## triclinic MgCl6 [P-1], (011) slab
ML-r²SCAN results
surface formation energy: 0.1 J m⁻²

## VPd2/CdS(0001)
ML-r²SCAN results
γ_int: 0.5 J m⁻²